1. Mg2NBr in No. 166: ML-r2SCAN ε_inf 4.6
2. CoSi2(111)/BiOBr monolayer: ML-r²SCAN+rVV10 unrelaxed work of adhesion 0.3 J/m^2
3. PtMnO3 in P63/mmc, (10-12) surface, from the bulk band edges: ML-r²SCAN+U ionization energy 5.9 eV
4. R3c BiAlO3(11-20) on Ima2 Ba2In2O5(100): ML-r²SCAN+rVV10 with HSE06 band edges valence band discontinuity ΔE_v (positive if higher in BiAlO3) -1.4 eV